# A fitted model's guesses for known or invented materials

FeRa₂TeO₆(100) surface in Fm3̄m, from the bulk band edges by ML-r2SCAN => ionisation energy 2.76 eV
PdBi₂–monolayer ZrNCl interface by ML-r²SCAN+rVV10 => unrelaxed work of separation W_sep 0.29 J/m2
Se9F12BrSrO3S in P-1 by ML-r²SCAN+rVV10 => effective mass (holes) 8.8 m₀
Mg₉Er₅Y₉Si₁₃ in P6̄2m by ML-r2SCAN => plasma frequency 1.76 eV